Task: estimate the ML-r2SCAN result for Y3Sc2C (Cmmm).
Answer: plasma frequency 1.8 eV

Q: What does ML-r2SCAN give for IrNb (Cm)?
A: The plasma frequency is 4.5 eV.

Q: What does ML-r2SCAN give for V3In8Ga4Co15 (C2)?
A: The plasma frequency is 1.8 eV.

Q: What does ML-r2SCAN give for SrCa2MgRh (P4/mmm)?
A: The plasma frequency is 3.8 eV.

Task: estimate the ML-r2SCAN result for Mg6PtAu2 (Immm).
Answer: plasma frequency 5.4 eV

Task: estimate the ML-r2SCAN result for Ca2Cu3ZnBi4 (P-4m2).
Answer: plasma frequency 4.4 eV

Task: estimate the ML-r2SCAN result for Sc2Rh3Hg2 (Amm2).
Answer: plasma frequency 3.5 eV

Q: What does ML-r2SCAN give for ScGa7 (Fm-3m)?
A: The plasma frequency is 7.7 eV.

Q: What does ML-r2SCAN give for Y2FeAu (P4/mmm)?
A: The plasma frequency is 4.3 eV.

Q: What does ML-r²SCAN+rVV10 give for VTe3 (Pnma)?
A: The plasma frequency is 1.8 eV.

Task: estimate the ML-r2SCAN result for SrPt2Ga (R-3m).
Answer: plasma frequency 5.0 eV

Task: estimate the ML-r2SCAN result for V3W2Tc3 (Pmmm).
Answer: plasma energy in r2SCAN 5.7 eV